# Output of a DFT surrogate for possibly hypothetical materials (not simulated directly)

With ML-r2SCAN, we obtain for B7CoFe4NbSr (P4/mmm, tetragonal) a ΔHf of -0.3 eV/atom.

With an ML model of a learned potential, we obtain for amorphous Ge–Si–Te (18 at.% Ge, 10 at.% Si and 72 at.% Te) a density of 5.0 g/cm^3.

With ML-r2SCAN, we obtain for Cr6HfLa3Mo2 (R3, rhombohedral) an estimated bandgap of 0.0 eV.

Calculations on the (0001) surface of Ca3Pd7B2 (R-3m) with ML-RPBE yield a RPBE-calculated hydrogen adsorption energy ΔE_H* of -0.4 eV.